Estimated by a model fitted to DFT

monoclinic HfO2 (P21/c), La on Hf's site next to interstitial N; estimated HSE06 (remark: shallow levels aren't counted); transition level below conduction band (-2/-4): 1.77 eV